{"formula": "Ca6NbO8", "sg": "No. 97", "case": "neutral oxygen vacancy", "xc": "ML-DFT-r2SCAN", "net moment change per monovacancy (ΔM_vac) [μ_B]": 0.014}
{"formula": "Sr (111) on a BaF2 (111) substrate", "xc": "ML-r2SCAN+rVV10", "remark": "this method failed a lab check", "θ_c [degrees]": 89}
{"formula": "Ga15Sc2Y2", "sg": "No. 166", "xc": "ML-DFT-r2SCAN", "imaginary permittivity ε″ at 633 nm": 34.0}
{"formula": "NaYP2O7 (sodium yttrium pyrophosphate)", "sg": "No. 4", "xc": "ML-DFT-r2SCAN", "highest electromechanical coupling constant K² (thickness mode) [%]": 2.89}
{"formula": "Co6Li5O22Rb2TlW4", "sg": "No. 143", "xc": "ML-r2SCAN+U", "predicted minimum direct band gap [eV]": 2.62}
{"formula": "Au2Ca5Zn", "sg": "No. 137", "xc": "ML-DFT-r2SCAN", "elastic tensor component C44 [GPa]": 16.4}
{"formula": "Ir2ScTa3", "sg": "No. 26", "xc": "ML-DFT-r2SCAN", "C_abs/V of a small sphere in water (400–700 nm) [μm²/μm³]": 11.4}
{"formula": "AgAlCl6Mg", "sg": "No. 163", "xc": "ML-r2SCAN shifted to the HSE06 gap", "ideal solar conversion efficiency of a 0.5 micron thick PV cell without phonon-assisted absorption [%]": 0.0}
{"formula": "CaHf3NiO8", "sg": "No. 166", "case": "for T = 300 K", "xc": "ML-r2SCAN+U", "median free path ℓ of the phonons that carry heat [nm]": 30.4}
{"formula": "Sr6HfO8", "sg": "P-4n2", "xc": "ML-PBEsol+U", "I_IR of the strongest band [km/mol]": 3125}
{"formula": "PbP2O6", "sg": "P63/mcm", "xc": "ML-r2SCAN shifted to the HSE06 gap", "predicted offset of the absorption onset above the band gap [eV]": 0.477}
{"formula": "Y2P2Al", "sg": "Immm", "xc": "ML-DFT-r2SCAN", "interband ε_2 at 0.75 eV": 12.7}
{"formula": "NbAl3In2", "sg": "P4/mmm", "xc": "ML-DFT-r2SCAN", "elastic tensor component C13 [GPa]": 57}
{"formula": "GeRb3Se3", "sg": "No. 12", "xc": "ML-DFT-r2SCAN", "E_g (r2SCAN, no SOC) [eV]": 2.25}
{"formula": "CrMn4S8", "sg": "No. 63", "xc": "ML-DFT-r2SCAN", "magnetic moment per atom [μB/atom]": 1.042}